Machine-learning estimates, not calculations

{"compound": "NiSi2", "system": "Te_Si–V_Si pair, fluorite-type", "method": "ML-estimated r2SCAN", "migration energy [eV]": 1.74}
{"compound": "C", "space_group": "Fd-3m", "system": "N interstitial in the first coordination shell of the Be-on-C substitution", "method": "ML-predicted HSE06", "binding energy (positive if they attract) (between neutral defects) [eV]": 4.82}
{"compound": "zinc-blende ZnS", "system": "+3 state of interstitial Sc atoms", "method": "ML-predicted r2SCAN", "rate-limiting migration barrier [eV]": 1.45}
{"compound": "zinc-blende ZnSe", "system": "Sb_Zn–V_Zn pair in the +1 charge state", "method": "ML-HSE06", "diffusion barrier [eV]": 1.84}
{"compound": "rutile SnO2", "system": "Cu atom at an interstitial site beside Al in place of one Sn atom", "method": "ML-estimated HSE06", "binding energy associated with Al_Sn(0) + Cu_i(+2) → Al_Sn–Cu_i(+2) [eV]": 1.42}
{"compound": "monoclinic ZrO2", "system": "nearest-neighbor pair of Re in place of one Zr atom and Mg in place of one Zr atom", "method": "ML-HSE06", "fixed-charge binding energy for Mg_Zr(-2) + Re_Zr(-1) → Mg_Zr–Re_Zr(-3) [eV]": -0.19}
{"compound": "h-BN", "space_group": "P63/mmc", "system": "interstitial O beside substitutional Na on the B sublattice", "method": "surrogate HSE06", "binding energy with pair and constituents neutral [eV]": 2.37}
{"compound": "wurtzite ZnO", "system": "Na at a site normally held by Zn with the Cl_i defect as its nearest neighbour", "method": "ML-estimated HSE06", "E_B (neutral) [eV]": 3.45}